Task: estimate the ML-r2SCAN result for a ZrNi/CdS(10-10) Schottky junction.
Answer: interface energy -0.79 J/m²

Q: What does ML-r2SCAN+rVV10 give for Eu5Sb5I3 (space group C2/m)?
A: The shear modulus is 17.3 GPa.

Task: estimate the ML-r2SCAN with HSE06 band edges result for O-site Br in Bi2S6O21 (space group P-1) (remark: further charges may be stable).
Answer: transition level above valence band (0/-1) 3.13 eV

Task: estimate the ML model of the study of adsorption in HSE06+D4 (starting from r2SCAN+rVV10's structures) result for the (100) surface of WC (space group Fm-3m).
Answer: adsorption energy of O by HSE06+D4 0.08 eV

Task: estimate the ML-r2SCAN result for a dilute Cr solute in Rh (space group Fm-3m).
Answer: heat of solution from its element -0.57 eV

Q: What does ML-r2SCAN with HSE06's shift give for a-Te80Sn14Si6 (remark: a learned potential made the glass; this method failed a lab check)?
A: The predicted Tauc gap is 0.39 eV.

Q: What does ML-r2SCAN give for a Pt3Te4/Si(111) Schottky junction, with segregated B?
A: The interface energy is 0.11 J/m².

Task: estimate the ML-r2SCAN result for a KNi2VO4(31-2) slab (space group C2/c).
Answer: ionization potential 2.96 eV

Task: estimate the ML-r2SCAN+rVV10 result for amorphous Ta39Si37Ba12Al12 oxide (remark: a learned potential made the glass).
Answer: Young's modulus 69 GPa

Q: What does ML-r2SCAN with hybrid band edges give for amorphous Y0.6Yb0.4O1.5 on GaN (remark: a learned potential made the glass; this method failed a lab check)?
A: The electron barrier is 1.46 eV.

Task: estimate the ML-r2SCAN result for Ni53B28Mg19 metallic glass (remark: a learned potential made the glass).
Answer: density 6.14 g/cm³

Q: What does ML-HSE06 give for La6SbAs3P2 (space group C2/m)?
A: The predicted band gap is 0.00 eV.